Estimates for ideal, clean interfaces

We ran surrogate r2SCAN+rVV10 on RuAl(110) on V-ended SrVO3(001) (cubic perovskite structure) (remark: this method has passed no lab check, and failed one on pairs that react) and found that its W_sep is 1.92 J/m².
We ran surrogate r2SCAN+rVV10 on Pnma Ni2Si(001) on P3221 SiO2(10-10) (remark: this method failed a lab check: work of separation) and found that its W_sep is 2.6 J/m².